Estimates, from a fitted model

For each compound: ML-estimated bandgap [eV]; ML-estimated energy of formation [eV atom⁻¹]; ML-estimated characteristic Debye temperature [K]; ML-estimated coefficient of thermal expansion [10⁻⁶/K]
Rb4Sn3PdI12 is 1.34, -0.97, 114, 32.6
Ba2In0.5As1.5Se5 is 1.60, -1.22, 190, 15.9
Si0.48Ge0.52 is 1.04, -0.05, 463, 4.0
Bi1.68B0.32Te3 is 0.22, -0.15, 147, 15.8
SrNbAsO2 is 0.83, -2.37, 336, 12.4
GaBiSe0.7Te0.3O6 is 3.57, -1.40, 364, 8.0
LaSiO is 0.75, -2.39, 371, 10.6
Mg0.7Sr0.3SiO3 is 7.62, -3.28, 628, 9.7